# Machine-learning estimates

Within an ML model of a dielectric-dependent hybrid with spin–orbit coupling, a KTa₀.₅Nb₀.₅O₃/PbSnO₃ heterostructure grown on SrZrO₃(001) (remark: this method failed a lab check) is found to have a hole barrier from the first layer into the second of -0.23 eV.
Within an ML model of a dielectric-dependent hybrid with spin–orbit coupling, a Sr₀.₅Ca₀.₅TiO₃/LaScO₃ heterostructure grown on Ca₀.₅Pb₀.₅SnO₃(001) (remark: this method failed a lab check) is found to have a hole barrier from the first layer into the second of 0.29 eV.
Within an ML model of a dielectric-dependent hybrid with spin–orbit coupling, a β-AlGaO₃/β-Al₀.₅In₀.₅GaO₃ heterostructure grown on β-InGaO₃(001) (remark: this method failed a lab check) is found to have a hole barrier from the first layer into the second of -0.21 eV.
a β-Al₀.₅Ga₁.₅O₃/β-Al₁.₂₅Ga₀.₇₅O₃ heterostructure grown on β-Al₁.₂₅Ga₀.₇₅O₃(2̄01) was studied in an ML model of a dielectric-dependent hybrid with spin–orbit coupling (remark: this method failed a lab check), where its hole barrier from the first layer into the second equals 0.26 eV.